C in W at 500 K was studied in ML-r²SCAN, where its GB segregation free energy equals -2.85 eV.
Rh3IrPt4 (I4/mmm) was studied in ML-r²SCAN, where its modulus of rigidity equals 117 GPa.